Estimates for ideal, clean interfaces

- P-6m2 WC(10-10) on C2/m NbAs2(20-1): ML-estimated r²SCAN+rVV10 W_sep 2.45 J/m²